Machine-learning estimates, not calculations

We ran estimated HSE06 on a vacancy of S next to interstitial Cl in 2H-MoS2 in P63/mmc (remark: shallow levels aren't counted) and found that its thermodynamic charge transition level (0/-1) from the valence band is 0.86 eV.
When an interstitial C atom adjacent to the Cu_i defect in silicon is calculated with surrogate HSE06, the complex binding energy with E_F at the conduction band's bottom is 1.61 eV.
When Se at a site normally held by O next to a single Cr interstitial in Hf0.5Zr0.5O2 in hafnia's polar orthorhombic form, with Hf and Zr in alternate (001) planes is calculated with ML-HSE06, the binding energy at E_F = mid-gap is 0.59 eV.
We ran ML-estimated HSE06 on Bi at a C site next to substitutional Hf on the C sublattice in 4H-SiC (remark: shallow levels aren't counted) and found that its +3/+2 level, VBM-referenced is 0.63 eV.
When the Cl_i-Mn_i complex in bixbyite In2O3 is calculated with surrogate HSE06 (remark: shallow levels aren't counted), the ε(+3/+2) − E_V is 1.48 eV.
We ran ML-predicted HSE06 on the Ag_Hf-Mn_Hf pair in ferroelectric orthorhombic HfO2 (remark: shallow levels aren't counted) and found that its (+1/0) level measured from the valence band maximum is 0.83 eV.
We ran ML-estimated HSE06 on a complex of carbon substituting for aluminum and sulfur on the oxygen site in α-Al2O3 (remark: shallow levels aren't counted) and found that its +3/+1 level below the conduction band minimum is 6.67 eV.
We ran ML-r2SCAN on Bi_int(+3) in monoclinic ZrO2 and found that its long-range migration barrier is 2.11 eV.
When Na on the Al sublattice in the first coordination shell of the I-on-N substitution in wurtzite AlN is calculated with ML-HSE06 (remark: shallow levels aren't counted), the distance of the 0/-2 level below the conduction band is 0.32 eV.
When the Fe_i defect immediately neighbouring an interstitial Li atom in β-Ga2O3 is calculated with estimated HSE06, the binding energy (positive if they attract) (Fe_i(+1) + Li_i(+1) → Fe_i–Li_i(+2)) is -0.32 eV.
We ran ML-HSE06 on Cu on Si's site next to interstitial O in alpha-quartz SiO2 and found that its binding energy for E_F pinned at mid-gap is 1.66 eV.